Estimates, from a fitted model

# ML-estimated Debye temperature [kelvin]; ML-estimated formation enthalpy [eV/atom]; ML-estimated mean atomic volume [Å³]; ML-estimated highest optical phonon frequency [cm⁻¹]
Sr2CuTe0.24W0.76O6 = 370 -2.44 12.4 848
LaSn3P = 220 -0.68 26 245
TbCuPt2 (R-3m, #166) = 260 -0.82 17.0 206
Be3Al2Ge6O18 = 600 -2.46 12.0 1069
TiVCoMo = 480 -0.25 13.8 306
VGa3Ni = 360 -0.33 14.2 293
Ba2ScFePO3 = 330 -2.59 17.6 589
AsPt = 200 -0.43 17.0 222
PdFeNiGe = 270 -0.30 13.0 236
Ta0.86Co0.98Rh0.02Sb = 330 -0.30 17.5 278
Cs1.3Rb0.7 = 45 -0.07 104 134
TaIrRe = 310 -0.38 15.5 208
Pr0.882La0.098Te1.21Sb0.81 = 220 -1.35 30 173
CoN6 = 290 0.62 13.8 2255
CoPd2Al = 330 -0.50 13.6 283
La4Rh2O = 170 -1.32 24 331